Calculated results with some random noise added

monoclinic HfO2, F_i interstitial beside Si substituting for Hf / approximate HSE06 (remark: the host may rearrange around Si_Hf–F_i(0); Si_Hf–F_i can rearrange into a lower defect; the host may rearrange around F_i(0); F_i can rearrange into a lower defect) / binding energy, neutral complex from neutral partners 0.66 eV
α-quartz SiO2, nearest-neighbour pair of a single Al atom replacing Si and Na at an interstitial site / approximate HSE06 / binding energy for Al_Si(0) + Na_i(+1) → Al_Si–Na_i(+1) 0.47 eV